Estimates for ideal, clean interfaces

When Pnma CaH2(001) on I-42d MgGeP2(100) is calculated with ML-predicted r2SCAN+rVV10, the work of separation per unit area is 0.83 J/m2.

We ran ML-predicted r2SCAN+rVV10 on a film of F-43m aluminum phosphide (100) on I4/mmm Ba2HfS4(001) and found that its work of separation per unit area is 0.79 J/m2.

When a film of P3121 gallium phosphate (10-10) on Pnnm iron diphosphide (010) is calculated with ML-predicted r2SCAN+rVV10, the work of separation per unit area is 0.75 J/m2.

We ran ML-predicted r2SCAN+rVV10 on P-3m1 MgBr2(0001) on Cccm SrGa2Te4(110) and found that its work of separation per unit area is 0.14 J/m2.

We ran ML-predicted r2SCAN+rVV10 on a film of Fm-3m scandium antimonide (100) on Im-3 iridium triarsenide (100) (remark: this method failed a lab check: work of separation) and found that its work of separation per unit area is 1.11 J/m2.

We ran ML-predicted r2SCAN+rVV10 on divanadium carbide (110) (ζ-Fe2N type) with a titanium aluminide (101) overlayer (remark: this method has passed no lab check, and failed one on pairs that react) and found that its interface separation energy is 4.02 J/m2.

We ran ML-predicted r2SCAN+rVV10 on a film of P63/mmc Ti2AlN(0001) on Cmcm hafnium pentatelluride (010) and found that its work of separation per unit area is 2.19 J/m2.

We ran ML-predicted r2SCAN+rVV10 on tungsten disilicide (101) (molybdenum disilicide type) with a hafnium(0001) overlayer (remark: this method has passed no lab check, and failed one on pairs that react) and found that its interface separation energy is 4.21 J/m2.

When Pm-3m ScAl3(110) on Fm-3m Tl2PtCl6(110) is calculated with ML-predicted r2SCAN+rVV10 (remark: this method failed a lab check: work of separation), the work of separation per unit area is 1.76 J/m2.

We ran ML-predicted r2SCAN+rVV10 on a film of P4/nmm HfSiS(001) on Pm-3m PrCd(100) and found that its work of separation per unit area is 1.54 J/m2.

When a film of Fd-3m YRh2(110) on I4/m Hf5Te4(110) is calculated with ML-predicted r2SCAN+rVV10, the work of separation per unit area is 2.33 J/m2.

When sodium fluoride (110) (rock salt type) with a vanadium(110) overlayer is calculated with ML-predicted r2SCAN+rVV10 (remark: this method failed a lab check: a work of adhesion's change between two substrates), the interface separation energy is 0.81 J/m2.

When a film of R-3c titanium(III) oxide (01-12) on Cmcm zirconium disilicide (010) is calculated with ML-predicted r2SCAN+rVV10, the work of separation per unit area is 3.16 J/m2.

We ran ML-predicted r2SCAN+rVV10 on a film of Pm-3m NdCd(100) on Pnma zirconium monogermanide (010) and found that its work of separation per unit area is 2.46 J/m2.

We ran ML-predicted r2SCAN+rVV10 on a film of P63mc cadmium bromide (0001) on Cmc21 aluminum tetraoxycarbide (110) and found that its work of separation per unit area is 0.23 J/m2.

When F-43m BeTe(110) on R-3m RbSmS2(0001) is calculated with ML-predicted r2SCAN+rVV10, the work of separation per unit area is 0.15 J/m2.

We ran ML-predicted r2SCAN+rVV10 on a film of P42/mnm ruthenium dioxide (101) on Fm-3m cesium hydride (100) (remark: this method failed a lab check: work of separation) and found that its work of separation per unit area is 0.64 J/m2.

When I4/mmm NbGa3(001) on P6/mmm HfB2(0001) is calculated with ML-predicted r2SCAN+rVV10, the work of separation per unit area is 4.64 J/m2.

We ran ML-predicted r2SCAN+rVV10 on a film of P4/mmm TaRu(111) on Fddd titanium disilicide (001) and found that its work of separation per unit area is 4.31 J/m2.

We ran ML-predicted r2SCAN+rVV10 on a film of Pmmn Cu3Al(100) on R-3m RbLuS2(10-14) (remark: this method failed a lab check: work of separation) and found that its work of separation per unit area is 0.7 J/m2.

When P6222 TaGe2(10-10) on I4/m Nb5Se4(110) is calculated with ML-predicted r2SCAN+rVV10, the work of separation per unit area is 1.77 J/m2.

We ran ML-predicted r2SCAN+rVV10 on a film of Fd-3m LuIr2(111) on P-31c Ti6O(10-10) and found that its work of separation per unit area is 5.49 J/m2.

We ran ML-predicted r2SCAN+rVV10 on a film of P42/mnm titanium dioxide (110) on Pa-3 ruthenium ditelluride (110) and found that its work of separation per unit area is 0.69 J/m2.

We ran ML-predicted r2SCAN+rVV10 on a film of P213 PdGa(100) on Pm-3m SrMg(100) and found that its work of separation per unit area is 2.13 J/m2.